These calculated values have been blurred a little, so none is exact.

The approximate r²SCAN result for the upper bound on the 3D migration barrier of Ti migration by the vacancy mechanism in HfO2 (P21/c, monoclinic, on Hf's site, paired with a vacancy of Hf, charge -4) is 4.01 eV.
The approximate r2SCAN (VASP, relaxed) result for the change in electron barrier height (ΔΦ_B,n) of S for Ge in plane 3 (site 5, with 4 Si as neighbours) at a contact of amorphous Ti0.50(Si,Ge)0.50 on Si0.5Ge0.5, wide sample 1 is about -0.46 eV.
Going by approximate r2SCAN+rVV10 with HSE06 band edges, the conduction band offset of the top layer with respect to the bottom layer for an In2Se3-up/BiTeI heterobilayer should be -0.21 eV.
Going by approximate HSE, the energy change on moving the impurity from the main interface site to the P site in the bulk of In0.5Al0.5P for Se in place of P at the interface of In0.5Al0.5P on In0.5Ga0.5P(001) (1.55×10¹⁴ per cm²) should be about -0.01 eV.
Within the approximate r2SCAN (VASP, on a learned potential's structure, cutoff ev: 450, mesh ang: 32) approximation, the segregation energy normalized by the number of defects for the Cu Σ19(331) GB with S substituting for Cu at the open site in the 2× supercell takes the value about -0.4 eV.
With exchange and correlation described by approximate r2SCAN+rVV10 with HSE06 band edges, the conduction band offset of the top layer with respect to the bottom layer for Ca(OH)2 on Bi2Te3 is 3.8 eV.
Within approximate HSE06 with spin–orbit coupling, the valence band offset of the first layer with respect to the second layer for Al0.625In0.375Sb/InAs, pseudomorphic on InAs(110) comes to about 0.38 eV.
Entry for interstitial tin diffusion in zinc blende InP (+2 charge state): approximate HSE migration barrier in all three dimensions = about 1.34 eV.
Next is S in place of Ge or Si at the interface of Si on Si0.75Ge0.25(001) (1.66×10¹⁴ per cm²) (remark: the alloy is an ordered stand-in), where approximate HSE puts the solute segregation energy ΔE_seg referenced to a bulk-like site in Si at about -0.1 eV.
Evaluating the segregation energy ΔE_seg vs. bulk for Al_Si at the a-Ti0.50Si0.50/Si interface (wide sample 9, layer 1, site 5, nearest neighbors: 2 Ti, 3 Si) with approximate r2SCAN (VASP, relaxed, k points: 3) gives about -1.49 eV.
The table lists the approximate r2SCAN+rVV10 with HSE06 band edges valence band offset of the film with respect to the substrate for the trigonal CaMg2As2(0001)/orthorhombic Y3TaO7(110) heterojunction as 3.4 eV.
This section concerns an arsenic–carbon defect pair (As_{Si}–C_{O}) in alpha-quartz SiO2 (remark: As_Si–C_O can rearrange into a lower defect), whose binding energy for neutral defects (positive if bound) in approximate HSE is 2.9 eV.
Here the energy change on moving the impurity from the main interface site to the Ga site in the bulk of GaAs for the Mg-on-Ga or Mg-on-In substitutional defect at the interface of In0.5Ga0.5P on (001) GaAs (1.56×10¹⁴ cm⁻²) is given by approximate r²SCAN as about 0.2 eV.
Checked the approximate HSE (+3/+1) charge transition level below the CBM for a carbon–hafnium defect pair (C_{O}–Hf_{Zr}) in m-ZrO2 and got about 2.0 eV.
At the approximate r²SCAN level, the activation energy for diffusion (E_a) for diffusion of molybdenum-site silver via molybdenum vacancies in bcc Mo is 4.1 eV.
The entry for VSi-terminated V3Si(001) (A15 type) covered by Cr(110) records the approximate r2SCAN+rVV10 work of separation (WoS) as about 4.01 J m-2.
For the (0/−1) charge transition level above the VBM for a boron–germanium defect pair (B_{C}–Ge_{C}) in cubic diamond (C), the approximate HSE value is about 1.8 eV.
For BaO-terminated BaZrO3(001) (cubic perovskite type) covered by RuAl(110), the n-type Schottky barrier expected from approximate r2SCAN+rVV10 with HSE06 band edges is about 1.47 eV.
